Approximate values from a learned model for known or invented materials (not simulated directly)

Within ML-DFT (r2SCAN), orthorhombic AcZrAsO2 (space group Cmcm) is found to have a D_calc of 7.64 g/cm^3.

Within ML-DFT (r2SCAN), Cu2MnS3 (space group R-3) is found to have a D_calc of 4.34 g/cm^3.